Formula & Space group & Method & Result \\
\hline
BiCdTe & No. 166 & ML-r²SCAN, from the Fermi surface & mean plasma energy ħω_p 0.79 eV \\
Y$_{2}$Ge$_{3}$Zn$_{2}$ & No. 12 & ML-r2SCAN meta-GGA & unscreened plasma frequency 2.96 eV \\